A fitted model's guesses:

Compound  Symmetry  Method  me* [m0]
tetragonal BiSnF5  I4mm  ML-r²SCAN  0.8
orthorhombic LiTiNbO5  Fmm2  ML-r²SCAN  1.4
tetragonal Mg4MnSe5  P-42m  ML-r2SCAN+rVV10  0.3
tetragonal Li2BaSiS4  I-42m  ML-r²SCAN  0.5
InGa3Co4O12  R-3  ML-r2SCAN+U  2.1
rhombohedral Li3BiTe3  R3c  ML-r2SCAN+rVV10  0.5
orthorhombic Na2SeO4  Pbam  ML-r²SCAN  0.5
monoclinic Ge5CaBr12  C2/m  ML-r2SCAN+rVV10  0.5